Example 2.3. CeOSe2Tl has an ML-estimated band-gap energy of 0.79 eV.
yeah AsCu3S3 (space group Pnma, no. 62) has an ML-estimated band gap of 1.68 electron-volts